A fitted model's guesses for real and hypothetical materials (not calculations)

[an ML model of a dielectric-dependent hybrid + spin-orbit coupling] KTaO3/Ba0.5Sr0.5TiO3 on SrTiO3(001) (remark: this method failed a lab check): conduction band discontinuity ΔE_c (positive if higher in the second layer) = -0.03 eV
[an ML model of a dielectric-dependent hybrid + spin-orbit coupling] β-AlIn0.25Ga0.75O3–β-AlIn0.5Ga0.5O3 heterointerface, coherently strained to (010)-oriented β-Ga2O3 (remark: this method failed a lab check): conduction band discontinuity ΔE_c (positive if higher in the second layer) = -0.59 eV
[an ML model of a dielectric-dependent hybrid + spin-orbit coupling] Y0.5Bi0.5ScO3–PbTiO3 heterointerface, coherently strained to (001)-oriented SrTi0.75Ge0.25O3 (remark: this method failed a lab check): conduction band discontinuity ΔE_c (positive if higher in the second layer) = -1.71 eV
[an ML model of a dielectric-dependent hybrid + spin-orbit coupling] Ba0.5Sr0.5HfO3–SrZrO3 heterointerface, coherently strained to (001)-oriented SrTiO3 (remark: this method failed a lab check): conduction band discontinuity ΔE_c (positive if higher in the second layer) = -0.10 eV
[an ML model of a dielectric-dependent hybrid + spin-orbit coupling] β-Al0.5In0.5GaO3–β-Al0.5Ga1.5O3 heterointerface, coherently strained to (−201)-oriented β-In0.25Ga1.75O3 (remark: this method failed a lab check): conduction band discontinuity ΔE_c (positive if higher in the second layer) = 0.12 eV
[an ML model of a dielectric-dependent hybrid + spin-orbit coupling] AgNbO3/Sr0.5Ca0.5ZrTe3 on SrTiO3(001) (remark: this method failed a lab check): conduction band discontinuity ΔE_c (positive if higher in the second layer) = 1.05 eV
[an ML model of a dielectric-dependent hybrid + spin-orbit coupling] CaZr0.75Hf0.25O3–KTaO3 heterointerface, coherently strained to (001)-oriented SrTiO3 (remark: this method failed a lab check): conduction band discontinuity ΔE_c (positive if higher in the second layer) = -2.36 eV
[an ML model of a dielectric-dependent hybrid + spin-orbit coupling] SrZr0.75Ti0.25O3/Ba0.5Pb0.5HfO3 on PbHfO3(001) (remark: this method failed a lab check): conduction band discontinuity ΔE_c (positive if higher in the second layer) = 0.33 eV
[an ML model of a dielectric-dependent hybrid + spin-orbit coupling] BiGaO3–AgTaO3 heterointerface, coherently strained to (001)-oriented Y0.5Bi0.5ScO3 (remark: this method failed a lab check): conduction band discontinuity ΔE_c (positive if higher in the second layer) = 0.00 eV
[an ML model of a dielectric-dependent hybrid + spin-orbit coupling] PbZr0.75Ti0.25O3/AgTaO3 on KTaO3(001) (remark: this method failed a lab check): conduction band discontinuity ΔE_c (positive if higher in the second layer) = -0.25 eV
[an ML model of a dielectric-dependent hybrid + spin-orbit coupling] La0.5Bi0.5ScO3–K0.5Ag0.5TaO3 heterointerface, coherently strained to (001)-oriented BiScO3 (remark: this method failed a lab check): conduction band discontinuity ΔE_c (positive if higher in the second layer) = -0.89 eV
[an ML model of a dielectric-dependent hybrid + spin-orbit coupling] La0.5Y0.5ScO3–K0.5Ag0.5TaO3 heterointerface, coherently strained to (001)-oriented SrTiO3 (remark: this method failed a lab check): conduction band discontinuity ΔE_c (positive if higher in the second layer) = -2.64 eV